Machine-learning estimates, not calculations

Crystal	Space group	System	Theory	Remark	Result
ferroelectric orthorhombic hafnium dioxide	-	pair made of vanadium at an interstitial site and a substitutional strontium impurity at the hafnium site	surrogate HSE06	shallow levels aren't counted	E(0/1-) - E$_{VBM}$ 3.66 eV
monoclinic ZrO2	P21/c	complex of a Se atom occupying an O site and a Ta atom occupying a Zr site	ML-estimated HSE06	shallow levels aren't counted	position of the +1/0 level above the VBM 4.41 eV